{"compound": "Nb2Se3", "space_group": "P21/m", "system": "(10-1) surface", "method": "ML-RPBE", "adsorption energy of O by RPBE [eV]": 0.33}
{"compound": "Cu2Ba3O5 (001)", "space_group": "Immm", "method": "ML-RPBE", "adsorption energy of Cl by RPBE [eV]": -0.69}
{"compound": "GaDy3La2Se4 (102)", "space_group": "I-42m", "method": "an ML model of the study of adsorption in HSE06 (starting from r²SCAN's structures)", "adsorption energy of S by HSE06 [eV]": -2.39}
{"compound": "ReZn5In", "space_group": "Immm", "system": "(101) surface", "method": "ML-RPBE", "adsorption energy of Cl by RPBE [eV]": -1.19}
{"compound": "Pd14IrNi7Co2Hf8 (31-1)", "space_group": "Cm", "method": "ML-r2SCAN", "adsorption energy of H by r2SCAN [eV]": -0.89}
{"compound": "Ni20Ge3B6 (111)", "space_group": "Fm-3m", "method": "an ML model of the study of adsorption in HSE06+D4 (starting from r²SCAN+rVV10's structures)", "adsorption energy of S by HSE06+D4 [eV]": -2.06}
{"compound": "YRaF5 (021)", "space_group": "C2/c", "method": "an ML model of the study of adsorption in HSE06+D4 (starting from r²SCAN's structures)", "adsorption energy of CO by HSE06+D4 [eV]": -0.27}
{"compound": "Bi2O2S", "space_group": "I4/mmm", "system": "(001) surface", "method": "an ML model of the study of adsorption in HSE06+D4 (starting from r²SCAN's structures)", "adsorption energy of NH3 by HSE06+D4 [eV]": -0.69}